| compound | space group | system | functional | remark | result |
|---|---|---|---|---|---|
| francium tin antimonide (FrSnSb) | R3m, #160 | - | ML-r²SCAN+rVV10 | - | m$_{h}$* 0.314 mₑ |
| lead lanthanum zinc telluride (PbLaZnTe$_{3}$) | Pnma, #62 | - | ML-r²SCAN+rVV10 | - | heat of formation -0.97 eV per atom |
| gallium indium oxide (Ga$_{3}$InO$_{6}$) | I$\bar{4}$m2, #119 | - | ML-r2SCAN meta-GGA | - | isotopically pure average lattice thermal conductivity at 300 K (r2SCAN, BTE) 8.0 W/m-K |
| CdCa$_{3}$Sc$_{2}$Ta$_{2}$O$_{12}$ (100) | Pn$\bar{3}$, #201 | - | ML-r2SCAN meta-GGA | - | surface energy γ 1.37 J/m2 |
| Fm-3m CoSi2(110) on Cmce BaB2Se6(001) | - | - | ML-r²SCAN+rVV10 with HSE06 band edges | this method failed a lab check | E$_{c}$ − E$_{F}$ at the interface 1.41 eV |
| amorphous B59Si28C13 at 2.464 g/cm³ | - | - | ML-r²SCAN+rVV10 | a learned potential made the glass | energy of formation from the elements 0.30 eV per atom |
| MgSb$_{2}$Te$_{6}$ | P$\bar{1}$, #2 | - | ML-r²SCANh | - | static dielectric constant ε$_{0}$ 29.6 |
| Ba$_{9}$C$_{8}$N$_{6}$ | C2/m, #12 | - | ML-r2SCAN meta-GGA | - | shear elastic modulus 19.0 GPa |
| amorphous SnSe (atomic ratio Sn:Se = 42:58) | - | - | ML-r2SCAN meta-GGA | a learned potential made the glass | zero-frequency dielectric constant 28.8 |
| a-HfSiO$_{4}$ covered by Ta$_{3}$Ru, interfacial oxygen 2 nm⁻² | - | - | ML-r2SCAN meta-GGA | a learned potential made the glass | unrelaxed W$_{ad}$ 2.07 J/m2 |
| NiCd$_{4}$In$_{7}$Sn$_{4}$Bi$_{16}$ (110) | I$\bar{4}$, #82 | - | ML-r²SCAN+rVV10 | - | surface energy γ 0.48 J/m2 |
| amorphous Te16Si6Se78 | - | - | an ML model of a learned potential | - | density (d) 4.28 g/cm3 |
| silver sulfide (Ag$_{5}$S$_{3}$) | R$\bar{3}$m, #166 | (11$\bar{2}$0) facet | ML-RPBE | - | RPBE adsorption energy of CO -0.15 eV |
| gold vanadium antimonide (Au$_{2}$VSb) | Pmmn, #59 | (021) facet | an ML model of the study of adsorption in HSE06 (starting from r²SCAN+rVV10's structures) | - | E$_{ads}$ of COOH (HSE06) -0.87 eV |
| glassy La-Hf-Y-W-O (cation ratio La:Hf:Y:W = 42:23:23:12) | - | - | ML-r²SCAN+rVV10 | a learned potential made the glass | E 92 GPa |
| thallium silver hafnium telluride (TlAg$_{3}$HfTe$_{4}$) | P$\bar{4}$3m, #215 | neutral tellurium vacancy defect, Te-rich | ML-r2SCAN meta-GGA | - | formation energy E$_{f}$ 2.66 eV |